amorphous aluminum hafnium barium lanthanum oxynitride (Al0.35Hf0.32Ba0.24La0.09O1.082N0.305) by ML-r2SCAN meta-GGA (remark: a learned potential made the glass) → static k value 15
amorphous Ge35Se38Bi27 by ML-r2SCAN meta-GGA (remark: a learned potential made the glass) → static k value 28
amorphous Ta50Zr37Hf13 oxide by ML-r2SCAN meta-GGA (remark: a learned potential made the glass) → static k value 20
amorphous Ti0.3Te0.29Ga0.24Pb0.17O1.71 by ML-r2SCAN meta-GGA (remark: a learned potential made the glass) → static k value 20
amorphous zirconium silicon lanthanum oxynitride (Zr0.46Si0.31La0.23O1.54N0.23) by ML-r2SCAN meta-GGA (remark: a learned potential made the glass) → static k value 18
amorphous hafnium aluminum oxynitride (Hf0.96Al0.04O1.566N0.276) by ML-r2SCAN meta-GGA (remark: a learned potential made the glass) → static k value 21
amorphous Si72B24Al4 oxynitride with 46% N by ML-r2SCAN meta-GGA (remark: a learned potential made the glass) → static k value 5.5
amorphous Sn0.31Al0.3Zn0.27Ga0.12O1.52 by ML-r2SCAN meta-GGA (remark: a learned potential made the glass) → static k value 12